Machine-learning estimates, not calculations

compound  method  remark  result
Fm-3m Al (110)/Fd-3m Ge (110)  estimated r2SCAN+rVV10  this method failed a lab check: work of separation  interface separation energy 1.8 J/m²
I4/mcm TlSe(211) on Ibam SiSe2(110)  estimated r2SCAN+rVV10  -  interface separation energy 0.3 J/m²
Fm-3m Pt(100) on P63/mmc TaS2(0001)  estimated r2SCAN+rVV10  -  interface separation energy 2.1 J/m²
Fm-3m Pd (111)/P213 PdGa (110)  estimated r2SCAN+rVV10  -  interface separation energy 3.9 J/m²
P-3m1 NiTe2(0001) on P63/mmc Zr(10-11)  estimated r2SCAN+rVV10  -  interface separation energy 2.6 J/m²
Fm-3m TiC (100)/I4/mmm Ca4P2O (110)  estimated r2SCAN+rVV10  this method failed a lab check: work of separation  interface separation energy 0.6 J/m²
Pm-3m NdB6(111) on Pm-3m ScAl3(100)  estimated r2SCAN+rVV10  -  interface separation energy 2 J/m²
P63/mcm Sc5Si3 (10-10)/P-3m1 La2O2S (01-11)  estimated r2SCAN+rVV10  this method failed a lab check: work of separation  interface separation energy 1.5 J/m²
Cmcm SrSn (010)/Fd-3m LiGa (111)  estimated r2SCAN+rVV10  -  interface separation energy 0.8 J/m²
Pnma TiB (210)/Fm-3m Rb2O (111)  estimated r2SCAN+rVV10  this method failed a lab check: work of separation  interface separation energy 0.6 J/m²
Pm-3m ScPt (111)/P4/mmm MnAl (001)  estimated r2SCAN+rVV10  -  interface separation energy 3.2 J/m²
Imma Zn2SnO4 (001) [spinel (100)]/P-4m2 InGaAs2 (100) [zincblende (110)]  estimated r2SCAN+rVV10  -  interface separation energy 1.2 J/m²
Li(110) on SrO(110) (rock salt structure)  estimated r2SCAN+rVV10  this method failed a lab check: a work of adhesion's change between two substrates  work of interfacial separation per unit area 1.5 J/m²
Fd-3m LaPt2 (110)/P-62m TaN (10-11)  estimated r2SCAN+rVV10  -  interface separation energy 2.8 J/m²
P4/mbm Hf3Si2 (110)/F-43m InAs (110)  estimated r2SCAN+rVV10  this method failed a lab check: work of separation  interface separation energy 2.6 J/m²
Pa-3 PdSb2 (111)/Pmmn RuB2 (100)  estimated r2SCAN+rVV10  -  interface separation energy 2.7 J/m²